* cubic Cu (111) on a tetragonal SrMoO4 (001) substrate: ML-r²SCAN+rVV10 with HSE06 band edges (remark: this method failed a lab check) electron barrier 0.80 eV
* Pbcn FeAl3Si2(001) on F-43m ThNiSn(110): ML-r²SCAN+rVV10 with HSE06 band edges (remark: this method failed a lab check) electron barrier -0.12 eV
* orthorhombic Cu2SnTe3 (010) on a cubic InSb (111)B substrate, lattice match 3: ML-r²SCAN+rVV10 with HSE06 band edges (remark: this method failed a lab check) electron barrier 0.07 eV
* hexagonal Ti3AlC2 (0001) on a tetragonal Ba3In2O6 (001) substrate: ML-r²SCAN+rVV10 with HSE06 band edges (remark: this method failed a lab check) electron barrier -0.40 eV
* orthorhombic Cu3Al (100) on a monoclinic Al2O3 (100) substrate: ML-r²SCAN+rVV10 with HSE06 band edges (remark: this method failed a lab check) electron barrier 2.61 eV
* I41md NbAs(001) on Pm-3m LaAlO3(110): ML-r²SCAN+rVV10 with HSE06 band edges (remark: this method failed a lab check) electron barrier 0.76 eV
* hexagonal WN (10-10) on a cubic Cu3NbSe4 (100) substrate: ML-r²SCAN+rVV10 with HSE06 band edges (remark: this method failed a lab check) electron barrier 1.48 eV
* tetragonal NbP (001) on a cubic Na2Te (110) substrate: ML-r²SCAN+rVV10 with HSE06 band edges (remark: this method failed a lab check) electron barrier 0.38 eV
* cubic YH2 (110) on a tetragonal SnO2 (100) substrate, lattice match 2: ML-r²SCAN+rVV10 with HSE06 band edges (remark: this method failed a lab check) electron barrier -0.61 eV
* tetragonal TaNi2 (001) on a trigonal SrMg2As2 (0001) substrate: ML-r²SCAN+rVV10 with HSE06 band edges (remark: this method failed a lab check) electron barrier 0.58 eV
* hexagonal Cr2AlC (0001) on a cubic BN (110) substrate: ML-r²SCAN+rVV10 with HSE06 band edges (remark: this method failed a lab check) electron barrier 3.14 eV
* Fm-3m HoTe(100) on P31c Si3N4(10-10): ML-r²SCAN+rVV10 with HSE06 band edges (remark: this method failed a lab check; 4f levels left out) electron barrier 3.45 eV